Estimates for ideal, clean interfaces

Q: What does surrogate r²SCAN+rVV10 give for the Ir4Si5(001)/Pt6Si5(001) interface?
A: The W_sep is 3.48 J/m².

Task: estimate the surrogate r²SCAN+rVV10 result for the Co2MnSi(110)/Bi2Al4O9(100) interface (remark: this method failed a lab check: work of separation).
Answer: W_sep 0.7 J/m²

Task: estimate the surrogate r²SCAN+rVV10 result for the Cr3Si(111)/Zn2SnO4(101) [spinel (111)] interface (remark: this method failed a lab check: work of separation).
Answer: W_sep 3.22 J/m²

Task: estimate the surrogate r²SCAN+rVV10 result for the Rh(001)–rhenium diboride-type ReB2(11−20) interface (remark: this method has passed no lab check, and failed one on pairs that react).
Answer: W_sep 5.51 J/m²

Q: What does surrogate r²SCAN+rVV10 give for P63mc ZnS(0001)B on R-3m Sr2NBr(0001)?
A: The W_sep is 0.26 J/m².

Q: What does surrogate r²SCAN+rVV10 give for Pm-3m ZrIr3(111) on P63/mmc BaNiO3(10-10) (remark: this method failed a lab check: work of separation)?
A: The W_sep is 1.7 J/m².

Task: estimate the surrogate r²SCAN+rVV10 result for I4/mmm Y2BiO2(001) on P4/nmm SnO(001) (remark: this method failed a lab check: work of separation).
Answer: W_sep 1.23 J/m²

Q: What does surrogate r²SCAN+rVV10 give for the Pt(100)/Nb6C5(021) interface?
A: The W_sep is 4.13 J/m².

Task: estimate the surrogate r²SCAN+rVV10 result for the Na3AgO2(001)/Bi2SiO5(100) interface.
Answer: W_sep 0.68 J/m²

Q: What does surrogate r²SCAN+rVV10 give for the Ti2N(210)/CuGaTe2(103) interface (remark: this method failed a lab check: work of separation)?
A: The W_sep is 2.42 J/m².

Q: What does surrogate r²SCAN+rVV10 give for the Ti2AlC(0001)/Cu3Au(110) interface?
A: The W_sep is 4.03 J/m².

Task: estimate the surrogate r²SCAN+rVV10 result for the MgPdF6(0001)/SnS2(0001) interface.
Answer: W_sep 0.28 J/m²

Task: estimate the surrogate r²SCAN+rVV10 result for the ZnSiN2(120)/Ca4As2O(001) interface.
Answer: W_sep 1.32 J/m²

Task: estimate the surrogate r²SCAN+rVV10 result for Fd-3m LaNi2(111) on Pm-3m SrMnO3(111) (remark: this method failed a lab check: work of separation).
Answer: W_sep 3.54 J/m²

Task: estimate the surrogate r²SCAN+rVV10 result for TiAl(101) on ZrN(110) (rock salt structure) (remark: this method has passed no lab check, and failed one on pairs that react).
Answer: W_sep 3.27 J/m²

Q: What does surrogate r²SCAN+rVV10 give for P63/mmc ZrNi3(10-10) on Cmcm YSi(001)?
A: The W_sep is 3.27 J/m².